Machine-learned estimates follow: all values approximate what the named method would give, and none is a calculation or measurement. Some random noise has been added.

Within estimated HSE06 hybrid DFT, the pair binding energy (neutral pair from neutral constituents, energy released on pairing) for the N(i)–Nb(i) center in theta-Al2O3 comes to about 6.9 eV.
According to estimated HSE06 hybrid DFT, the E_b (energy cost of separating the pair) for neutral pair from neutral constituents for the carbon-phosphorus pair (CSi–PGe) in zinc-blende Si₀.₅Ge₀.₅ (an ordered alloy) equals 0.20 eV.
Q: What is the estimated r2SCAN meta-GGA impurity-modified work of separation for Ni (111)/polar orthorhombic hafnia-structured ZrO2 (100) with 10.4 Al atoms per square nanometre between film and substrate (remark: not checked against measurements)? A: about 1.8 J/m².
Density functional theory with estimated HSE06 hybrid DFT puts the pairing energy (neutral defects, isolated defects minus complex) for the Co-Ni pair (Co<sub>Si</sub>–Ni<sub>i</sub>) in zinc-blende SiGe (F-43m, an ordered alloy) at 2.2 eV.
The estimated r2SCAN meta-GGA result for the interface segregation energy of an interstitial C atom at the boundary between Si (111) and a film of VCoSi (remark: an idealized interface) is -2.2 eV.
According to estimated HSE06 hybrid DFT, the interstitial trapping energy for a single vanadium interstitial added to a vacancy decorated with one Sb on adjacent substitutional sites in diamond-cubic Ge (Fd-3m) (remark: all defects neutral) equals 3.3 eV.
Based on estimated HSE06 hybrid DFT, the Eb (neutral defects, positive = bound) for an interstitial chromium atom complexed with vanadium incorporated on the silicon sublattice in β-Si3N4 is estimated at 2.1 eV.
This section concerns Bi (0001) on LaScO3 (010) with an amount of Cl equivalent to 1.43 ML trapped beneath the film (remark: not checked against measurements), whose work of separation after relaxation in estimated r2SCAN meta-GGA is 1.1 J/m².
For reference, the estimated HSE06 hybrid DFT pair binding energy (neutral pair from neutral constituents, energy cost of separating the pair) for a Zr–Te defect pair (Zr_W–Te_S) in tungstenite (WS₂) (P6₃/mmc) is 0.17 eV.
Question: For the interface between Nb (110) and LaOCl (001) containing F at an areal density of 5.9 nm^-2 (remark: this method failed a lab check: a work of adhesion's change between two substrates), what is the relaxed work of separation (cost per unit area of detaching the film, with the impurity on the more favourable face) in estimated r²SCAN+rVV10? Answer: 0.96 J/m².
